Output of a DFT surrogate for materials that may not exist (not first-principles results)

ML-r²SCAN+rVV10 run on Rh (100)–1L-Bi₂Te₃ interface finished: unrelaxed work of separation = 3.07 J/m²
ML-DFT-r2SCAN run on Nb in Au at 450 K finished: free energy of segregation to grain boundaries = -0.21 eV
an ML model of a dielectric-dependent hybrid + spin-orbit coupling run on junction between β-Ga₁.₇₅In₀.₂₅O₃ and β-AlGaO₃, (010) orientation, at the in-plane lattice constant of β-In₀.₂₅Ga₁.₇₅O₃ (remark: this method failed a lab check) finished: hole barrier from the first layer into the second = -0.05 eV
ML-r²SCAN+rVV10 with HSE06 band edges run on film of Ta (110) on ZnAl₂O₄ (001) finished: electron barrier = 1.91 eV
ML-r²SCAN with HSE06 band edges run on K2LiIrH6 [P-3m1], Ir vacancy, in the growth that favours it most (remark: further charges may be stable) finished: formation energy with Fermi level in mid gap = 2.25 eV
ML-DFT-r2SCAN run on Ti₄NbAu₃ [P4/mmm] finished: energy of formation = -0.32 eV/atom
ML-r²SCAN+rVV10 run on film of Pd (111) on NaCl (110) (remark: this method failed a lab check) finished: work of separation = 0.70 J/m²
ML-r²SCAN+rVV10 run on SrZn2(BO3)2 [P-3] finished: mean electron mass = 0.51 m_e
ML-DFT-r2SCAN run on amorphous Si46P35Ca19 (remark: a learned potential made the glass) finished: density = 2.95 g/cm³
ML-DFT-r2SCAN run on Pd₂AgTi [P4/mmm], (110) slab finished: work function = 4.42 eV
ML-DFT-r2SCAN run on amorphous Ni77B13Ca10 oxynitride with 52% N (remark: a learned potential made the glass) finished: static dielectric constant = 13.8
ML-r²SCAN+rVV10 run on film of Rh (111) on LaB₆ (111) (remark: this method failed a lab check) finished: work of separation = 3.30 J/m²
ML-r²SCAN+rVV10 with HSE06 band edges run on monolayer BiOBr on Cu3Au(111) (remark: this method failed a lab check) finished: electron barrier = -0.33 eV
ML-DFT-r2SCAN run on Mg₂SiGe₂Ir₂Pt₄ [R3̄m] finished: plasma frequency = 4.53 eV
ML-r²SCAN+rVV10 run on TlAg₂InCl₆ [P1̄] finished: estimated band gap = 2.73 eV
ML-r²SCAN+U run on CrScSbO₆ [P4₂nm], (110) slab, from the bulk band edges finished: ionization energy = 6.89 eV
ML-DFT-r2SCAN run on Sr₄ZrTi₃Zn₄Pt₈ [I4̄m2] finished: plasma frequency = 2.19 eV
ML-r²SCAN+rVV10 with HSE06 band edges run on BaZnF₄ (110) deposited on RuSb₂ (110) finished: valence offset (film less substrate) = -3.91 eV
ML-r²SCAN+rVV10 with HSE06 band edges run on Pm-3m ZrRu(100) on P21/m TiS3(001) (remark: this method failed a lab check) finished: electron barrier = -0.04 eV
ML-r²SCAN+rVV10 run on Ba2AgP [R-3m] finished: mean electron mass = 0.34 m_e
ML-DFT-r2SCAN run on amorphous (Al₀.₈₆Sc₀.₁La₀.₀₄)₂O₃ (remark: a learned potential made the glass) finished: static dielectric constant = 10.2
ML-r²SCAN+rVV10 with HSE06 band edges run on K₂Te (111) deposited on K₂MgH₄ (001) finished: valence offset (film less substrate) = 0.43 eV
ML-DFT-r2SCAN run on Fe-P-Nb glass (8 at.% P and 7 at.% Nb, balance Fe) (remark: a learned potential made the glass; the modulus is about 15% above a fully relaxed glass's) finished: Young's modulus = 145 GPa
ML-r²SCAN+rVV10 run on Sn(100) on MgCO3(10−14) (calcite structure) (remark: this method failed a lab check) finished: work of separation = 0.33 J/m²